Properties predicted by machine learning for real and hypothetical materials.

Within ML-r²SCAN+U, Cu2MnTeO6 in R3 is found to have a volume scaling exponent of the magnetic moment of 0.17. Within ML-DFT-r2SCAN, trigonal ZrMn2ZnCr4TeO in P3, No. 143 is found to have a volume scaling exponent of the magnetic moment of 0.65. SnNiGe2O6 in C2/c was studied in ML-r²SCAN+U, where its volume scaling exponent of the magnetic moment equals 0.06. Ni9Be3Si4 in P-3 was studied in ML-DFT-r2SCAN, where its volume scaling exponent of the magnetic moment equals 3.43. AuCoPd2Pt4 in R-3m was studied in ML-DFT-r2SCAN, where its volume scaling exponent of the magnetic moment equals 0.49. BaRh2Cu4 in I4/mmm was studied in ML-DFT-r2SCAN, where its volume scaling exponent of the magnetic moment equals 1.68. tetragonal CrY4Zn3 in P4/mmm, No. 123 was studied in ML-DFT-r2SCAN, where its volume scaling exponent of the magnetic moment equals 0.58. Within ML-DFT-r2SCAN, RhVO4 in I41md is found to have a volume scaling exponent of the magnetic moment of 1.49. orthorhombic Yb9Sc2Co3Sn12Rh in Pnma, No. 62 was studied in ML-DFT-r2SCAN, where its volume scaling exponent of the magnetic moment equals 2.40. monoclinic Sr2La2Cr3WO12 in C2/m, No. 12 was studied in ML-r²SCAN+U, where its volume scaling exponent of the magnetic moment equals 0.31. Mn2AlGa3AgSn in P-4m2 was studied in ML-r²SCAN+rVV10, where its volume scaling exponent of the magnetic moment equals 0.91. cubic CuCoIrAl in F-43m, No. 216 was studied in ML-DFT-r2SCAN, where its volume scaling exponent of the magnetic moment equals 1.17.